Estimates for ideal, clean interfaces

| Crystal | Theory | Work of separation [J/m²] |
|---|---|---|
| Ibam Ba2ZnAs2(010) on P-421m BaS3(001) | ML-predicted r2SCAN+rVV10 | 0.94 |